Approximate values: calculated results with some random noise added.

Question: For tetragonal BaHfN2(001) with an orthorhombic Ca2Ge(100) overlayer, what is the conduction offset (film less substrate) in approximate r2SCAN+rVV10 with HSE06 band edges? Answer: -0.27 eV.
The approximate r2SCAN+rVV10 with HSE06 band edges prediction for the conduction offset (film less substrate) of R-3m BaNiF6(11-20) on P63/mmc Sc2O2S(0001) is -2.81 eV.
Note that the approximate r2SCAN+rVV10 with HSE06 band edges conduction offset (film less substrate) for cubic CsPbCl3(100) with an orthorhombic PdS2(001) overlayer is about -1.0 eV.
Checked the approximate r2SCAN+rVV10 with HSE06 band edges conduction offset (film less substrate) for 4H-CdBr2(0001) [4H polytype] with a tetragonal SrO2(001) overlayer and got about 2.37 eV.
Approximate r2SCAN+rVV10 with HSE06 band edges predicts the conduction offset (film less substrate) for orthorhombic PtO2(010) with an orthorhombic Bi2SiO5(110) overlayer to be about 1.56 eV.
With exchange and correlation described by approximate r2SCAN+rVV10 with HSE06 band edges, the conduction offset (film less substrate) for triclinic HfZrO4(001) [baddeleyite (001)] with a normal spinel MgIn2S4(100) overlayer is about -1.77 eV.
